Estimated by a model fitted to DFT

crystal & method & work of separation [J/m²] \\
\hline
TiO2(100) [P4_2/mnm]/cubic YN(100) interface & estimated r2SCAN+rVV10 & 0.8 \\